Machine-learning estimates, not calculations

At the ML-HSE06 level, Al on Hf's site next to Be on Hf's site in monoclinic HfO2 (remark: shallow levels aren't counted) shows a +1/0 level below the conduction band minimum of 5.08 eV.

At the ML-predicted HSE06 level, the Li-on-Al substitution as a nearest neighbour of the Li interstitial in sapphire (Al2O3) shows a binding energy (positive if they attract) (Fermi level at mid-gap) of 1.53 eV.